Machine-learning estimates for real and hypothetical materials:

| crystal | method | remark | ΔE_c (barrier for electrons) [eV] |
|---|---|---|---|
| amorphous In2Mg2O5 on GaN | ML-r²SCAN with hybrid band edges | a learned potential made the glass; this method failed a lab check | -1.00 |
| 4H-SiC–amorphous P0.5Zr0.5O1.37N0.59 interface | ML-r²SCAN with hybrid band edges | a learned potential made the glass; this method failed a lab check | 1.15 |
| amorphous Zr0.6Ga0.4O1.8 on Si | ML-r²SCAN with hybrid band edges | a learned potential made the glass; this method failed a lab check | 0.95 |
| 4H-SiC–amorphous Y0.6Hf0.4O1.7 interface | ML-r²SCAN with hybrid band edges | a learned potential made the glass; this method failed a lab check | 0.36 |
| GaN–amorphous In0.6Si0.4O1.7 interface | ML-r²SCAN with hybrid band edges | a learned potential made the glass; this method failed a lab check | -0.14 |
| Ge–amorphous Nb0.8Hf0.2O2.4 interface | ML-r²SCAN with hybrid band edges | a learned potential made the glass; this method failed a lab check | 1.21 |
| ML MoS2–amorphous Y0.9Al0.1O1.5 interface | ML-r²SCAN with hybrid band edges | a learned potential made the glass; this method failed a lab check | 3.48 |
| InGaAs2–amorphous Ga0.6Zr0.4O1.7 interface | ML-r²SCAN with hybrid band edges | a learned potential made the glass; this method failed a lab check | 1.76 |
| ML MoSe2–amorphous B0.8Al0.2O1.5 interface | ML-r²SCAN with hybrid band edges | a learned potential made the glass; this method failed a lab check | 2.85 |
| amorphous Al0.5B0.5O1.29N0.14 on 4H-SiC | ML-r²SCAN with hybrid band edges | a learned potential made the glass; this method failed a lab check | 1.90 |
| 4H-SiC–amorphous In0.7Y0.3O1.29N0.14 interface | ML-r²SCAN with hybrid band edges | a learned potential made the glass; this method failed a lab check | -1.85 |
| GaN–amorphous Hf2Tm2O7 interface | ML-r²SCAN with hybrid band edges | a learned potential made the glass; this method failed a lab check; 4f levels left out | 1.74 |
| amorphous Y0.8Sc0.2O1.5 on Ge | ML-r²SCAN with hybrid band edges | a learned potential made the glass; this method failed a lab check | 2.54 |
| amorphous BaTiO3 on monolayer MoS2 | ML-r²SCAN with hybrid band edges | a learned potential made the glass; this method failed a lab check | 3.34 |
| amorphous Si0.7Nb0.3O2.15 on Ge7Sn | ML-r²SCAN with hybrid band edges | a learned potential made the glass; this method failed a lab check | 2.52 |
| GaN–amorphous Y0.8B0.2O1.5 interface | ML-r²SCAN with hybrid band edges | a learned potential made the glass; this method failed a lab check | 1.87 |
| GaN–amorphous Ga0.5Hf0.5O1.5P0.17 interface | ML-r²SCAN with hybrid band edges | a learned potential made the glass; this method failed a lab check | 1.65 |
| Ge–amorphous Mg0.9Si0.1O1.1 interface | ML-r²SCAN with hybrid band edges | a learned potential made the glass; this method failed a lab check | 2.56 |
| GaN–amorphous Al0.9Nd0.1O1.29N0.14 interface | ML-r²SCAN with hybrid band edges | a learned potential made the glass; this method failed a lab check; 4f levels left out | 2.29 |
| Si–amorphous Ge0.9Al0.1O1.95 interface | ML-r²SCAN with hybrid band edges | a learned potential made the glass; this method failed a lab check | 0.69 |
| 4H-SiC–amorphous Ta0.9Sc0.1O0.91N0.39 interface | ML-r²SCAN with hybrid band edges | a learned potential made the glass; this method failed a lab check | -0.31 |
| ML WS2–amorphous Be0.9Si0.1O1.1 interface | ML-r²SCAN with hybrid band edges | a learned potential made the glass; this method failed a lab check | 3.30 |
| ML MoSe2–amorphous Ti0.9Dy0.1O1.95 interface | ML-r²SCAN with hybrid band edges | a learned potential made the glass; this method failed a lab check; 4f levels left out | 0.19 |
| InP–amorphous Si0.6Al0.4O1.1N0.47 interface | ML-r²SCAN with hybrid band edges | a learned potential made the glass; this method failed a lab check | 3.51 |